BL Sr2Tl2Te5 by ML-r2SCAN+rVV10 (remark: this method failed a lab check) → work of separation 0.317 J/m²
monoclinic LaC2(10-1) (#15) by an ML model of the study of adsorption in HSE06+D4 (starting from r2SCAN's structures) → adsorption energy of H by HSE06+D4 0.13 eV
NiAl (110) coating on rutile-structured SnO2 (100) by ML-r2SCAN+rVV10 (remark: this method failed a lab check) → work of separation 2.11 J/m²
orthorhombic Sb4Pd2Pt (#65) by ML-r²SCAN → plasma frequency 4.90 eV
Cs3Zn3CdSi5As5 (P-1) by ML-r2SCAN+rVV10 → energy of formation -0.31 eV per atom
Zn0.375Mg0.625S0.5Te0.5/In0.625Ga0.375P on GaAs(001) by ML-HSE06 + SOC (remark: this method failed a lab check) → hole barrier from the first layer into the second -0.10 eV
monoclinic Ca8Y4Mg9Al3 (#14) by ML-r²SCAN → shear modulus 19.7 GPa
O3-NiO2, at 300 K by ML-r2SCAN+U+rVV10 → isotopically pure lattice thermal conductivity 223 W/(m K)
IrGa on α-Ga2O3(0001) by ML-r2SCAN with HSE06 band edges (remark: this method failed a lab check) → electron barrier 1.04 eV
cubic Hf4Pt4InSb3 (#215) by ML-r²SCAN → energy of formation -1.07 eV per atom
Al (100)/1L TiS3 contact by ML-r2SCAN+rVV10 → unrelaxed work of separation 2.41 J/m²
melt-quenched amorphous AlSiYOx (Al:Si:Y = 44:29:27) by ML-r²SCAN (remark: a learned potential made the glass) → formation energy -3.26 eV/atom
Al (111) coating on β-YF3-structured YF3 (010) by ML-r2SCAN+rVV10 (remark: this method failed a lab check) → work of separation 0.26 J/m²
cubic TiRuOsGe(110) (#216) by ML-r²SCAN → work function 4.46 eV
I41/amd Sn(100) on R-3c Ga2O3(01-12), fit 2 by ML-r2SCAN+rVV10 (remark: this method failed a lab check) → work of separation 0.83 J/m²
tetragonal CaLaV2FeO8 (#107) by ML-r2SCAN+U → energy of formation -2.81 eV per atom